Formula, Symmetry, System, Method, Remark, Result
SrAlSiN3, Pmc21, (120) surface, an ML model of the study of adsorption in HSE06 (starting from r2SCAN's structures), -, E_ads of OH (HSE06) -0.51 eV
TiNi3 on InGaAs2(001), -, -, ML-r2SCAN, -, specific interfacial energy 1.13 J/m²
RbNaCoF5, P1, -, ML-HSE06, -, estimated bandgap energy 4.07 eV
Au₂Pt₂PdBi₉Zn, #1, -, ML-r2SCAN, -, estimated bandgap energy 0.00 eV
glassy Ge₂₄As₂₂Sb₂₉Te₂₅, -, -, ML-r2SCAN+rVV10, a learned potential made the glass, tensile modulus 31.3 GPa
SnZrF₈, #139, -, ML-HSE06, -, estimated bandgap energy 6.80 eV
InN, P63mc, P on N's site, ML-HSE06, further charges may be stable, (1+/0) thermodynamic transition level above the valence band edge 0.05 eV
Bi₅Co₅Ta₄, #82, "Sc on the Bi site, under the most favorable growth conditions for the defect", ML-r2SCAN with HSE06 band edges, further charges may be stable, formation energy (E_F = E_g/2) 2.50 eV